{"compound": "Nb2ScO2N3", "space_group": "Cmcm, #63", "system": "Ni_Sc center, at the defect's most favorable μ limit", "method": "ML-r²SCAN with HSE06 band edges", "remark": "further charges may be stable", "formation energy ΔEf with the Fermi level at the center of the bandgap [eV]": 2.42}
{"compound": "TlRb2Cs2Fr4Sb6Br27", "space_group": "Cmm2, #35", "method": "ML-r²SCAN+rVV10", "effective mass (holes) [m₀]": 0.69}
{"compound": "AgMg2GaTe4", "space_group": "I-42m", "system": "interstitial H", "method": "an ML model of the study of a defect (r²SCAN+rVV10, against HSE06's band edges, with one trapped carrier's self-interaction removed)", "remark": "further charges may be stable", "mid-gap defect formation energy in the most favourable chemical-potential limit [eV]": 1.87}
{"compound": "Sc2NiSr2", "space_group": "C2/m, #12", "method": "ML-r2SCAN", "B0 [GPa]": 25.5}
{"compound": "HgCu2GeTe3S", "space_group": "Cm, #8", "system": "(010) slab, from the bulk band edges", "method": "ML-HSE06", "ionization potential (IP) [eV]": 5.45}
{"compound": "Co/diamond(111) contact", "method": "ML-r²SCAN with HSE06 band edges", "remark": "this method failed a lab check", "n-type Schottky barrier height [eV]": 4.33}
{"compound": "film of Ca(111) on Mg2SiO4(101)", "method": "ML-r²SCAN+rVV10", "remark": "this method failed a lab check", "work of separation per unit area [J/m^2]": 1.43}
{"compound": "Al3Ir3Ti2", "space_group": "Pmmm, #47", "method": "ML-r2SCAN", "unscreened plasma frequency [eV]": 3.48}
{"compound": "YAgZnP2", "space_group": "P3m1", "method": "ML-r2SCAN", "B0 [GPa]": 89}
{"compound": "Bi2Te3(0001) contacted by K(100)", "method": "ML-r²SCAN+rVV10 with HSE06 band edges", "remark": "this method failed a lab check", "n-type Schottky barrier height [eV]": -0.97}
{"compound": "In", "space_group": "P6_3/mmc, #194", "system": "dilute Zr solute", "method": "ML-r2SCAN", "heat of solution ΔH_sol from the pure element [eV]": -0.21}
{"compound": "RbAuP", "space_group": "Cmce", "method": "ML-r²SCAN+rVV10", "G [GPa]": 12.7}
{"compound": "WOF4", "space_group": "I4/m, #87", "method": "ML-r²SCAN+U+rVV10", "effective mass (holes) [m₀]": 10.6}
{"compound": "Ag2SiS3", "space_group": "P2_1/c, #14", "system": "S_Ag center, at the defect's most favorable μ limit", "method": "ML-r²SCAN with HSE06 band edges", "remark": "further charges may be stable", "formation energy ΔEf with the Fermi level at the center of the bandgap [eV]": 0.92}
{"compound": "81.7ZnO–13.6HfO2–4.7Ta2O5 glass (mol%)", "method": "ML-r²SCAN+rVV10", "remark": "a learned potential made the glass", "formation energy per atom [eV atom⁻¹]": -2.12}
{"compound": "Ba0.5Ca0.5ZrO3/La0.5Bi0.5In0.5Y0.5O3 on Ba0.5Sr0.5Zr0.75Sn0.25O3(001)", "method": "an ML model of a dielectric-dependent hybrid with spin–orbit coupling", "remark": "this method failed a lab check", "VBM of the first layer relative to the second layer [eV]": -1.14}
{"compound": "film of Cu3Sn(001) on OsAl2(001)", "method": "ML-r²SCAN+rVV10", "remark": "this method failed a lab check", "work of separation per unit area [J/m^2]": 2.26}
{"compound": "GaCuPd2Sc4", "space_group": "R-3m, #166", "method": "ML-r2SCAN", "G [GPa]": 40.4}
{"compound": "TiY2O5", "space_group": "Pnma, #62", "system": "Al_Ti center, at the defect's most favorable μ limit", "method": "ML-r²SCAN with HSE06 band edges", "remark": "further charges may be stable", "formation energy ΔEf with the Fermi level at the center of the bandgap [eV]": 0.04}
{"compound": "potassium in hexagonal close-packed cobalt at 600 K", "method": "ML-r2SCAN", "grain-boundary segregation free energy ΔG_seg [eV]": -1.75}
{"compound": "RhNbAl6", "space_group": "P4/mmm", "method": "ML-r2SCAN", "G [GPa]": 91}
{"compound": "RhIn on InGaP2(001)", "method": "ML-r²SCAN with HSE06 band edges", "remark": "this method failed a lab check", "n-type Schottky barrier height [eV]": 0.90}
{"compound": "Pt3Sn(111) on BaO(001) (rock salt structure)", "method": "ML-r²SCAN+rVV10 with HSE06 band edges", "n-type Schottky barrier height [eV]": 1.70}
{"compound": "Sr2PdO3(001) contacted by Rh(110)", "method": "ML-r²SCAN+rVV10 with HSE06 band edges", "remark": "this method failed a lab check", "n-type Schottky barrier height [eV]": 0.53}